Estimated by a model fitted to DFT

SiGe, ordered as zinc blende (the real alloy is random), complex of O substituting for Ge and a Mn atom at an interstitial site by estimated HSE06 (remark: shallow levels aren't counted) → depth of the 0/-1 level below the CBM 0.15 eV
wurtzite AlN (space group P63mc), 1NN complex of Fe substituting for Al with the Co interstitial by ML-estimated HSE06 → binding energy (positive if they attract) (Fermi level at mid-gap) 0.67 eV
wurtzite GaN (space group P63mc), chlorine on the nitrogen site next to a fluorine atom at an interstitial site by ML-HSE06 → binding energy of the pair in charge state +1 1.39 eV
HfO2 (space group P21/c), migration of interstitial gold, monoclinic, charge +2 by ML-HSE06 → migration barrier 3.28 eV
HfZrO4 (space group Pc), nearest-neighbour configuration of Mn occupying one Zr site and a single Al atom replacing Zr, an ordered alloy by ML-predicted HSE06 → binding energy (positive if they attract) (Al_Zr(-1) + Mn_Zr(-2) → Al_Zr–Mn_Zr(-3)) -0.1 eV
4H-SiC, O on Si moving with a neighbouring V_Si, q = -1 by ML-predicted r2SCAN → migration energy 5.13 eV
monoclinic ZrO2, first-neighbour pair formed by a single Li atom replacing Zr and the Ca-on-Zr substitution by surrogate HSE06 → binding energy (positive if they attract) (Fermi level at the host's own trapped hole's level) 0.64 eV
bixbyite In2O3, mobile interstitial C carrying total charge 0 by ML-estimated HSE06 → rate-limiting migration barrier 2.22 eV
alpha-quartz SiO2 (space group P3221), interstitial O beside As at an O site by ML-HSE06 → energy released by the reaction As_O(+1) + O_i(+1) → As_O–O_i(+2) 4.4 eV
zinc-blende InP (space group F-43m), extra Ni atom between lattice sites directly beside substitutional W on the In site by estimated HSE06 → stabilization energy of the pair in W_In(+1) + Ni_i(0) → W_In–Ni_i(+1) 0.29 eV
α-Al2O3, Cl at an interstitial site with Be at a site normally held by Al as its nearest neighbour by ML-HSE06 → binding energy of the complex formed via Be_Al(+1) + Cl_i(+2) → Be_Al–Cl_i(+3) 1.02 eV
2H-MoS2 (space group P63/mmc), complex of F on the S site and Te at a S site by ML-HSE06 (remark: shallow levels aren't counted) → transition level for +1/0 relative to the VBM 0.51 eV
sphalerite ZnTe, interstitial Cu beside a Zr atom occupying a Zn site by ML-predicted HSE06 → binding energy (attraction positive) for Zr_Zn(+2) + Cu_i(+1) → Zr_Zn–Cu_i(+3) -0.47 eV
Si (space group Fd-3m), -2 state of Y_Si with a neighbouring V_Si, diamond-cubic by ML-predicted r2SCAN → energy barrier for diffusion (excluding formation) 2.41 eV
h-BN (space group P63/mmc), Mg on B's site next to Sn on B's site by ML-estimated HSE06 (remark: shallow levels aren't counted) → +2/+1 level, VBM-referenced 0.44 eV
quartz-type GeO2, nearest-neighbour pair of the K_i defect and an interstitial Cu atom by ML-estimated HSE06 (remark: shallow levels aren't counted) → +3/+2 level relative to the VBM 0.74 eV
LiTaO3 (space group R3c), Ag_i [0], rhombohedral by ML-estimated HSE06 → activation energy for migration 1.21 eV
C (space group Fd-3m), nearest-neighbor pair of interstitial Na and Ge on the C site by estimated HSE06 → fixed-charge binding energy (q = +1) -0.12 eV
β-Ga2O3, Mo_Ga-Y_Ga pair by ML-predicted HSE06 → energy lowering upon pairing, Mo_Ga(0) + Y_Ga(0) → Mo_Ga–Y_Ga(0) 0.07 eV
2H-WSe2, P_Se-Ti_W complex by estimated HSE06 (remark: shallow levels aren't counted) → thermodynamic -2/-3 level above the valence band 1.33 eV
zinc-blende GaAs, interstitial Cr next to interstitial H by ML-estimated HSE06 → charge-conserving binding energy for Cr_i(+1) + H_i(-1) → Cr_i–H_i(0) 1.18 eV
rutile SnO2, substitutional Ti on the Sn site directly beside the Ge_Sn substitutional defect by estimated HSE06 → binding energy for Ge_Sn(+1) + Ti_Sn(+1) → Ge_Sn–Ti_Sn(+2) -0.06 eV
wurtzite ZnO (space group P63mc), Y substituting for Zn beside C in place of one O atom by ML-predicted HSE06 (remark: shallow levels aren't counted) → (+3/+2) level measured from the valence band maximum 0.3 eV
crystalline InGaZnO4, with Ga and Zn ordered in rows, complex of substitutional Ba on the Zn site and a vacancy on the Zn sublattice at nearest-neighbour separation by estimated HSE06 → binding energy associated with Ba_Zn(0) + v_Zn(-2) → Ba_Zn–v_Zn(-2) 0.64 eV